{"compound": "Th5Ge4As", "space_group": "Immm", "method": "ML-DFT-r2SCAN", "G [GPa]": 51}
{"compound": "VBi7H2", "space_group": "C2/m", "method": "ML-DFT-PBEsol", "G [GPa]": 12.5}
{"compound": "Sc4PdZn3", "space_group": "P4/mmm", "method": "ML-DFT-r2SCAN", "G [GPa]": 46.3}
{"compound": "Ba2TmVO6", "space_group": "Fm-3m", "method": "ML-DFT-r2SCAN", "G [GPa]": 92}